Estimates, from a fitted model

# ML-estimated band gap [electron volts]; ML-estimated rigidity [GPa]; ML-estimated thermal conductivity [W/(m K)]
Te4 Tl2 Zn3: 1.39 15.2 0.75
Pr0.85Ag0.15SO4: 3.82 31.6 1.96
La3 O11 S1 Yb5: 3.59 58 2.99
K2Ru0.75Si0.25Br6: 1.50 6.1 0.51
As1 Bi1 Cu1 La2 Se7: 0.94 23.8 0.498
Ge0.98Sn0.02S [Pnma]: 1.57 22.2 1.76
DyAlGaPO7: 6.46 62 2.59
Cs2 Pb3 Se8 Zn1: 1.34 10.0 0.404
Zn1.88Cu0.12NF: 2.81 46.6 5.9
Nd2GeTe5: 0.45 22.3 0.78
Cs2Mg3Ge2S8: 3.55 14.2 1.08
Br2 C1 Dy2 Mo2: 0.50 32.9 3.51
Cu3 Eu1 Ga4 O12: 1.49 96 5.1
Ga1 S7 Tb3 Te1: 2.07 32.0 0.98
Ca2 O6 Sr1 W1: 3.61 63 2.32
La1 S1 Se1 Tb1 Te1: 1.47 26.8 1.07